| Compound | Theory | Remark | Valence offset (film less substrate) [eV] |
|---|---|---|---|
| PbCl₂(100)/c-BN(100) interface | ML-r2SCAN+rVV10 with HSE06 band edges | - | -0.68 |
| PbI₂(0001)/Ge(111) interface | ML-r2SCAN+rVV10 with HSE06 band edges | - | -2.09 |
| CaS(100)/Bi₂GeTe₄(0001) interface | ML-r2SCAN+rVV10 with HSE06 band edges | - | -0.44 |
| Pm-3m BaSnO3(110) on Pm-3m SrZrO3(100), fit 4 | ML-r2SCAN+rVV10 with HSE06 band edges | - | -0.76 |
| InNbO₄(010)/InNbO₄(11-1) interface | ML-r2SCAN+rVV10 with HSE06 band edges | - | -0.01 |
| Li₂CeP₂(0001)/Ge₂As₂Te₅(0001) interface | ML-r2SCAN+rVV10 with HSE06 band edges | - | -0.20 |
| R-3m CdCN2(01-12) on Pnma Ca2Sn(001) | ML-r2SCAN+rVV10 with HSE06 band edges | - | -2.49 |
| AlF₃(10-11)/MgB₉N(0001) interface | ML-r2SCAN+rVV10 with HSE06 band edges | - | -6.19 |
| Amm2 BaTiO3(100) on P42/mnm SnO2(110), fit 2 | ML-r2SCAN+rVV10 with HSE06 band edges | - | 0.63 |
| TbN(100)/Si(111) interface, lattice match 4 | ML-r2SCAN+rVV10 with HSE06 band edges | 4f levels left out | -0.29 |
| Pnnm RuAs2(010) on P42/nmc HfO2(101) | ML-r2SCAN+rVV10 with HSE06 band edges | - | 2.91 |
| Fm-3m LiBr(100) on P-3m1 CaZn2As2(0001) | ML-r2SCAN+rVV10 with HSE06 band edges | - | -3.13 |
| P-3m1 MgBr2(0001) on P-4m2 Ga2AsP(100) [zincblende (110)] | ML-r2SCAN+rVV10 with HSE06 band edges | - | -2.74 |
| RbMnF₃(100)/ZnO(11-20) interface, lattice match 2 | ML-r2SCAN+rVV10 with HSE06 band edges | - | -0.01 |
| Fm-3m PbSe(100) on P63/mmc CuScO2(11-20) | ML-r2SCAN+rVV10 with HSE06 band edges | - | 0.99 |
| ZnGeN₂(100)/SrAl₄O₇(100) interface | ML-r2SCAN+rVV10 with HSE06 band edges | - | 1.33 |
| P21/m ZrS3(001) on Immm LiC(101), fit 2 | ML-r2SCAN+rVV10 with HSE06 band edges | - | -0.22 |
| P63/mmc Li3As(0001) on R-3c Al2O3(0001) | ML-r2SCAN+rVV10 with HSE06 band edges | - | 3.73 |
| RbLaO₂(10-14)/LiF(100) interface | ML-r2SCAN+rVV10 with HSE06 band edges | - | 3.87 |
| Pnma LaCrO3(100) on P21/c Ca3WO6(10-1) | ML-r2SCAN+rVV10 with HSE06 band edges | - | 1.21 |
| tetragonal GeO₂(110)/CdBeTe₂(100) (P-4m2) [zincblende (110)] interface | ML-r2SCAN+rVV10 with HSE06 band edges | - | -3.14 |
| RbLuO₂(10-14)/MgF₂(110) interface | ML-r2SCAN+rVV10 with HSE06 band edges | - | 4.73 |
| MgBr₂(0001)/Si₂CN₄(100) interface | ML-r2SCAN+rVV10 with HSE06 band edges | - | -0.57 |
| ZnSe(110)/In₂Se₃(10-10) interface | ML-r2SCAN+rVV10 with HSE06 band edges | - | 0.08 |